## BaFe4O7 (P-31c)
ML-r2SCAN+U and HSE06 results
low-frequency dielectric constant: 17.5